NiSn<sub>2</sub>; ML-estimated Young's modulus; 125 GPa